Surrogate-model predictions

ML-estimated r2SCAN+rVV10 gives P6<sub>3</sub>mc ZnO(10-10) on top of P4mm BaTiO<sub>3</sub>(100) a work of separation per unit area of 1.53 J/m^2.

ML-estimated r2SCAN+rVV10 predicts that I41/amd ThSiO4(100) on I41/amd TbAsO4(100) has a work of separation per unit area of 1.88 J/m^2.

ML-estimated r2SCAN+rVV10 gives Pm-3n V<sub>3</sub>Sb(100) on top of I4<sub>1</sub>/amd Mo<sub>2</sub>N(001) a work of separation per unit area of 3.75 J/m^2.

ML-estimated r2SCAN+rVV10 predicts that Pm-3m MgAu(110) on R-3c LaAlO3(10-14) (remark: this method failed a lab check: work of separation) has a work of separation per unit area of 1.02 J/m^2.